Values estimated by a neural network for materials that may not exist.

When BaAs₂S₄ (space group Cmc2₁, #36) (300 K) is calculated with ML-r²SCAN+rVV10, the kL (no isotope scattering) is 0.8 W/(m·K).

We ran ML-r²SCAN+rVV10 on Y₂BaTe₂Se₂ (space group Cccm, #66) (300 K) and found that its kL (no isotope scattering) is 2.2 W/(m·K).

When TiPt₂CuO₇ (space group P2/m, #10) (300 K) is calculated with ML-r²SCAN+U, the kL (no isotope scattering) is 16 W/(m·K).

When CaMg3Be4Se8 (space group P-1) is calculated with ML-r²SCAN+rVV10, the direction-averaged phonon thermal conductivity of the isotopically pure crystal at 300 K from the Boltzmann transport equation with r2SCAN is 3.1 W/(m·K).

We ran ML-r²SCAN+rVV10 on Cd₂Mn₂As₂IBr (space group Pm, #6) (300 K) and found that its kL (no isotope scattering) is 1.0 W/(m·K).

We ran ML-r2SCAN meta-GGA on Na₂BeO₂ (sodium beryllate) (space group P3̄m1, #164) and found that its direction-averaged phonon thermal conductivity of the isotopically pure crystal at 300 K from the Boltzmann transport equation with r2SCAN is 6 W/(m·K).

We ran ML-r²SCAN+rVV10 on MgCaSrAs₂ (space group Cmc2₁, #36) (300 K) and found that its kL (no isotope scattering) is 2.9 W/(m·K).

When Rh₂Al₄S₉ (space group C2/m, #12) is calculated with ML-r2SCAN meta-GGA, the direction-averaged phonon thermal conductivity of the isotopically pure crystal at 300 K from the Boltzmann transport equation with r2SCAN is 10 W/(m·K).

When Ba₃NF₃ (space group Pm3̄m, #221) (300 K) is calculated with ML-r2SCAN meta-GGA, the kL (no isotope scattering) is 2.6 W/(m·K).

When TiMgN₂ (space group I4̄2d, #122) (temperature: 300) is calculated with ML-r2SCAN meta-GGA, the direction-averaged phonon thermal conductivity of the isotopically pure crystal at 300 K from the Boltzmann transport equation with r2SCAN is 60 W/(m·K).

When Mg3Ga7Bi2P7 (space group Pmmm) (temperature: 300) is calculated with ML-r²SCAN+rVV10, the direction-averaged phonon thermal conductivity of the isotopically pure crystal at 300 K from the Boltzmann transport equation with r2SCAN is 5 W/(m·K).

We ran ML-r²SCAN+rVV10 on NpK₂GeTe₄ (space group P2/m, #10) and found that its direction-averaged phonon thermal conductivity of the isotopically pure crystal at 300 K from the Boltzmann transport equation with r2SCAN is 1.0 W/(m·K).

When MoCuFeNa₃F₁₂ (space group P2₁, #4) (300 K) is calculated with ML-r²SCAN+U, the kL (no isotope scattering) is 1.1 W/(m·K).

When Ba3TeS2 (space group P-3m1) (at 300 K) is calculated with ML-r²SCAN+rVV10, the kL (no isotope scattering) is 3 W/(m·K).

We ran ML-r2SCAN meta-GGA on Cs2K4ZrSi2F18 (space group P1) (at 300 K) and found that its kL (no isotope scattering) is 0.5 W/(m·K).

When RuInSr₂O₆ (space group C2, #5) (temperature: 300) is calculated with ML-r2SCAN meta-GGA, the direction-averaged phonon thermal conductivity of the isotopically pure crystal at 300 K from the Boltzmann transport equation with r2SCAN is 3 W/(m·K).